Surrogate-model predictions (not first-principles results)

Calculations on BeSiPON3 [P2_1/m, No. 11] with ML-DFT (r2SCAN) yield a static permittivity of 7.3.
With ML-HSEsol, we obtain for Zn2OS [I-42d, No. 122] a static permittivity of 9.1.
Calculations on SrAl10O16 [R3m] with ML-DFT (r2SCAN) yield a static permittivity of 11.9.
Calculations on Lu2CuMoO7 [P-4] with ML-r2SCAN and HSE06 yield a static permittivity of 20.3.